Machine-learning estimates, not calculations

Within ML-predicted r2SCAN+rVV10, Cr (110) in contact with wurtzite-structured GaN (10−10) (remark: this method failed its lab check) is found to have an ideal work of separation (W$_{sep}$) of 3 J m⁻². Within ML-predicted r2SCAN+rVV10, Fm-3m LaH2(110) on Fm-3m Ag(111) is found to have a separation work of 1.3 J m⁻². Within ML-predicted r2SCAN+rVV10, P21/c MoO2(10-1) on P63/mmc LiNbO2(0001) (remark: this method failed a lab check: work of separation) is found to have a separation work of 1.3 J m⁻². Within ML-predicted r2SCAN+rVV10, hexagonal AuSn (0001) grown on cubic Ni (100) is found to have a separation work of 3 J m⁻².